Estimates, from a fitted model

ML-estimated average volume per atom [Å³]
Lu4Si6Ir7 | 15.7
Ba2ZnRuO6 | 13.5
SrRbAlF6 | 15.1
BaZrGeO5 | 15.0
Li3Si3SnO9F | 11.6
Ba3MgSi2O8 | 14.1
CeNi10Ge2 | 12.5
CCl2O6 [P21] | 15.4